non-crystalline Se-Ge-Si (37 at.% Ge and 22 at.% Si, balance Se) / ML-r2SCAN meta-GGA (remark: a learned potential made the glass) / static dielectric constant 14.0
non-crystalline Se-Sn (11 at.% Sn, balance Se) / ML-r2SCAN meta-GGA (remark: a learned potential made the glass) / static dielectric constant 9.5
non-crystalline aluminum lanthanum hafnium oxide (Al0.52La0.31Hf0.17O1.585) / ML-r2SCAN meta-GGA (remark: a learned potential made the glass) / static dielectric constant 15.6
non-crystalline zinc tin gallium oxide (Zn0.52Sn0.4Ga0.08O1.44) / ML-r2SCAN meta-GGA (remark: a learned potential made the glass) / static dielectric constant 14.3
non-crystalline aluminum niobium magnesium oxide (Al0.54Nb0.37Mg0.09O1.825) / ML-r2SCAN meta-GGA (remark: a learned potential made the glass) / static dielectric constant 13.7
non-crystalline aluminum strontium tellurium oxide (Al0.48Sr0.4Te0.12O1.36) / ML-r2SCAN meta-GGA (remark: a learned potential made the glass) / static dielectric constant 10.8
amorphous Si50Zn36Mg8Sn6 oxide / ML-r2SCAN meta-GGA (remark: a learned potential made the glass) / static dielectric constant 7.5
non-crystalline La29.4Bi10.8Zr3O37.5N19.3 / ML-r2SCAN meta-GGA (remark: a learned potential made the glass) / static dielectric constant 26.9